{"formula": "orthorhombic Os4PtSn2Ti", "sg": "Pmmn", "case": "one tin and one titanium atom with their lattice sites swapped, charge: 0", "xc": "ML-r2SCAN meta-GGA", "formation energy of a close antisite pair [eV]": 0.27}
{"formula": "orthorhombic CaO6Os2", "sg": "Pmc21", "case": "one osmium and one calcium atom with their lattice sites swapped, charge: 0", "xc": "ML-r2SCAN meta-GGA", "formation energy of a close antisite pair [eV]": 4.33}
{"formula": "CaTl2O4", "sg": "P21/c", "case": "Ca and Tl on each other's sites, charge: 0", "xc": "ML-r2SCAN meta-GGA", "formation energy of a close antisite pair [eV]": 0.65}
{"formula": "cubic HgNbO3", "sg": "Pm-3m", "case": "one mercury and one oxygen atom with their lattice sites swapped, charge: 0", "xc": "ML-r2SCAN+U", "formation energy of a close antisite pair [eV]": 4.63}
{"formula": "Lu3Sb2Se", "sg": "P-3m1", "case": "Sb and Se on each other's sites, charge: 0", "xc": "ML-r2SCAN meta-GGA", "formation energy of a close antisite pair [eV]": -0.01}
{"formula": "tetragonal Mg14O16RaZn", "sg": "P4/mmm", "case": "one radium and one magnesium atom with their lattice sites swapped, charge: 0", "xc": "ML-r2SCAN meta-GGA", "formation energy of a close antisite pair [eV]": 4.05}
{"formula": "cubic Ir3V", "sg": "Pm-3m", "case": "one iridium and one vanadium atom with their lattice sites swapped, charge: 0", "xc": "ML-r2SCAN meta-GGA", "formation energy of a close antisite pair [eV]": 2.17}
{"formula": "Mg6Ir2Pd", "sg": "P-3m1", "case": "Ir and Pd on each other's sites, charge: 0", "xc": "ML-r2SCAN meta-GGA", "formation energy of a close antisite pair [eV]": 0.09}
{"formula": "tetragonal Mg3Nb", "sg": "I4/mmm", "case": "one magnesium and one niobium atom with their lattice sites swapped, charge: 0", "xc": "ML-r2SCAN meta-GGA", "formation energy of a close antisite pair [eV]": 1.06}
{"formula": "LaZrSi2", "sg": "P-3m1", "case": "Zr and Si on each other's sites, charge: 0", "xc": "ML-r2SCAN meta-GGA", "formation energy of a close antisite pair [eV]": 3.62}
{"formula": "monoclinic AgCa4Sr", "sg": "P21/m", "case": "one strontium and one silver atom with their lattice sites swapped, charge: 0", "xc": "ML-r2SCAN meta-GGA", "formation energy of a close antisite pair [eV]": 0.98}
{"formula": "hexagonal Au6Se5Tl4", "sg": "P-62c", "case": "one selenium and one thallium atom with their lattice sites swapped, charge: 0", "xc": "ML-r2SCAN+rVV10", "formation energy of a close antisite pair [eV]": 1.98}
{"formula": "orthorhombic Ga11Ir2Lu6Tb2", "sg": "Pmmm", "case": "one terbium and one iridium atom with their lattice sites swapped, charge: 0", "xc": "ML-r2SCAN meta-GGA", "formation energy of a close antisite pair [eV]": 2.84}
{"formula": "rhombohedral Na4S8Sc3Y", "sg": "R-3m", "case": "one sulfur and one yttrium atom with their lattice sites swapped, charge: 0", "xc": "ML-r2SCAN+rVV10", "formation energy of a close antisite pair [eV]": 7.32}
{"formula": "hexagonal BaH3NaPt", "sg": "P63/mmc", "case": "one hydrogen and one platinum atom with their lattice sites swapped, charge: 0", "xc": "ML-r2SCAN meta-GGA", "formation energy of a close antisite pair [eV]": 1.80}
{"formula": "monoclinic CY5", "sg": "C2/m", "case": "one yttrium and one carbon atom with their lattice sites swapped, charge: 0", "xc": "ML-r2SCAN meta-GGA", "formation energy of a close antisite pair [eV]": 4.40}
{"formula": "RaThInP3", "sg": "Cmcm", "case": "P and Ra on each other's sites, charge: 0", "xc": "ML-r2SCAN+rVV10", "formation energy of a close antisite pair [eV]": 4.68}
{"formula": "tetragonal Ca3Pd12Sn", "sg": "P4/mmm", "case": "one calcium and one tin atom with their lattice sites swapped, charge: 0", "xc": "ML-r2SCAN meta-GGA", "formation energy of a close antisite pair [eV]": 0.09}
{"formula": "rhombohedral AlGaO3", "sg": "R32", "case": "one aluminum and one gallium atom with their lattice sites swapped, charge: 0", "xc": "ML-r2SCAN meta-GGA", "formation energy of a close antisite pair [eV]": -0.02}
{"formula": "PtBi", "sg": "P63/mmc", "case": "Pt and Bi on each other's sites, charge: 0", "xc": "ML-r2SCAN meta-GGA", "formation energy of a close antisite pair [eV]": 3.24}
{"formula": "hexagonal FeSb2Sc6", "sg": "P-62m", "case": "one iron and one antimony atom with their lattice sites swapped, charge: 0", "xc": "ML-r2SCAN meta-GGA", "formation energy of a close antisite pair [eV]": 1.38}
{"formula": "orthorhombic AlAu3", "sg": "Cmce", "case": "one gold and one aluminum atom with their lattice sites swapped, charge: 0", "xc": "ML-r2SCAN meta-GGA", "formation energy of a close antisite pair [eV]": 0.89}
{"formula": "hexagonal Ba2NPtRh", "sg": "P63/mmc", "case": "one platinum and one rhodium atom with their lattice sites swapped, charge: 0", "xc": "ML-r2SCAN meta-GGA", "formation energy of a close antisite pair [eV]": 1.05}
{"formula": "tetragonal Cl2F12HK", "sg": "I4/mcm", "case": "one fluorine and one chlorine atom with their lattice sites swapped, charge: 0", "xc": "ML-r2SCAN meta-GGA", "formation energy of a close antisite pair [eV]": 0.89}